Estimated by a model fitted to DFT

film of Re(0001) on orthorhombic perovskite-structured LaInO₃(100) | estimated r²SCAN+rVV10 (remark: this method failed a lab check: a work of adhesion's change between two substrates) | reversible work per unit area to separate the interface into two free surfaces 2.1 J/m^2
R-3m NaRhO2(0001) on Pnma NdGaO3(110) | estimated r²SCAN+rVV10 | work per unit area to separate the interface into two free surfaces 1.4 J/m^2
ZrB₂(112̄0)/HfTe₂(0001) stack | estimated r²SCAN+rVV10 | work per unit area to separate the interface into two free surfaces 1 J/m^2
Ag₃Sn(100)/Ti₂AlN(0001) stack | estimated r²SCAN+rVV10 | work per unit area to separate the interface into two free surfaces 3.7 J/m^2
P4/mmm MnIr(112) on P-3m1 BaMg2As2(0001) | estimated r²SCAN+rVV10 (remark: this method failed a lab check: work of separation) | work per unit area to separate the interface into two free surfaces 2.3 J/m^2
TaN(101̄1) (P6̄2m)/YSi(010) stack | estimated r²SCAN+rVV10 | work per unit area to separate the interface into two free surfaces 2.2 J/m^2
P6/mmm TaB2(10-11) on P-3m1 MgI2(01-11) | estimated r²SCAN+rVV10 (remark: this method failed a lab check: work of separation) | work per unit area to separate the interface into two free surfaces 0.5 J/m^2
Pmn21 Cu3AsS4(110) on 4H SiC(10-10) | estimated r²SCAN+rVV10 | work per unit area to separate the interface into two free surfaces 2.2 J/m^2
CaZrO₃(001)/KZnF₃(110) stack | estimated r²SCAN+rVV10 | work per unit area to separate the interface into two free surfaces 2.1 J/m^2
HoHg(100)/Sr₃SiO(010) stack | estimated r²SCAN+rVV10 (remark: this method failed a lab check: work of separation) | work per unit area to separate the interface into two free surfaces 1.8 J/m^2
P63/mmc CaIn2P2(10-10) on P63/mmc WS2(0001) | estimated r²SCAN+rVV10 | work per unit area to separate the interface into two free surfaces 0.3 J/m^2
WN(101̄0)/SnO₂(100) stack | estimated r²SCAN+rVV10 (remark: this method failed a lab check: work of separation) | work per unit area to separate the interface into two free surfaces 0.6 J/m^2
Al(100)/rhombohedral InSe(0001) stack | estimated r²SCAN+rVV10 (remark: this method failed a lab check: work of separation) | work per unit area to separate the interface into two free surfaces 0.3 J/m^2
Ta(110) on LaGaO3(100) (orthorhombic perovskite structure) | estimated r²SCAN+rVV10 (remark: this method failed a lab check: a work of adhesion's change between two substrates) | reversible work per unit area to separate the interface into two free surfaces 2.9 J/m^2
ZrRh₃(100)/CrB₄(101) stack | estimated r²SCAN+rVV10 | work per unit area to separate the interface into two free surfaces 4.8 J/m^2
Pd₂B(101)/Hf₅Al₃N(101̄0) stack | estimated r²SCAN+rVV10 | work per unit area to separate the interface into two free surfaces 3.9 J/m^2
Ir₃Ge₇(110)/ZrH₂(101) stack | estimated r²SCAN+rVV10 | work per unit area to separate the interface into two free surfaces 2.1 J/m^2
NiSi(111)/In₄Sn₃O₁₂(011̄) stack | estimated r²SCAN+rVV10 (remark: this method failed a lab check: work of separation) | work per unit area to separate the interface into two free surfaces 2.2 J/m^2
MnSb(101̄0)/Ni₃Si(100) stack | estimated r²SCAN+rVV10 | work per unit area to separate the interface into two free surfaces 2.9 J/m^2
Zr₃O(101̄1)/Nb₃Te₄(101̄0) stack | estimated r²SCAN+rVV10 | work per unit area to separate the interface into two free surfaces 1.8 J/m^2
KO(010)/cubic GeTe(100) stack | estimated r²SCAN+rVV10 | work per unit area to separate the interface into two free surfaces 0.4 J/m^2
PbCl₂(001)/MgF₂(100) stack | estimated r²SCAN+rVV10 | work per unit area to separate the interface into two free surfaces 0.3 J/m^2
Y₂SiO₅(101̄)/YF₃(010) stack | estimated r²SCAN+rVV10 | work per unit area to separate the interface into two free surfaces 1 J/m^2
R-3c Ti2O3(11-20) on Im-3m Li(110) | estimated r²SCAN+rVV10 | work per unit area to separate the interface into two free surfaces 1.4 J/m^2